Estimates, from a fitted model

# ML-estimated ionization potential [eV]; ML-estimated formation enthalpy [eV/atom]; ML-estimated band gap [eV]; ML-estimated melting point [kelvin]
K2RbMgBrCl4 | 7.2, -2.23, 7.02, 873
H3C4IBrN3 | 6.6, 0.23, 3.33, 427
As9Pb7O20 | 6.1, -1.33, 3.15, 888
Sn2.7Si0.3N4 | 6.0, -0.09, 1.88, 1597
Cr2Se4V [C2/m] | 5.7, -0.80, 1.05, 1414
CH6PdSnI3 | 5.4, -0.21, 1.65, 501
PbMgSeF | 5.3, -1.75, 1.64, 1145
Hf2Tl4ZnSe7 | 5.0, -0.93, 1.26, 1167
BI | 6.0, -0.02, 3.58, 700
Cs2.95Rb0.05Sb2I9 | 5.7, -0.97, 2.00, 884
SbTe6IF6 | 6.1, -1.22, 1.68, 628
Cl4Ge0.75Ti0.25 | 8.7, -1.21, 3.51, 317
Ge0.95Sr0.05As | 5.1, -0.13, 0.81, 862
GeICl2 | 7.4, -0.77, 3.67, 303
rhodium bromide RhBr3 [C2/m] | 6.6, -0.59, 1.55, 716